Rough figures, taken from calculations and perturbed at random

Be hopping between interstitial positions in ZrSiO4 (space group I41/amd, tetragonal) (zircon-type, 2+ charge state) was studied in approximate r²SCAN, where its energy barrier for migration along [0 0 1] equals 0.03 eV.

Fe hopping between interstitial positions in SiC (space group F-43m, cubic) (3C, neutral charge state, unpaired electrons: 2) was studied in approximate HSE, where its Em (3D) equals 2.52 eV.